Estimates from a network trained on simulations for real and hypothetical materials (not calculations)

Calculations on magnesium manganese selenide (Mg3MnSe4) [Pmn2_1, no. 31] with ML-r2SCAN yield an ε∞ of 4.54.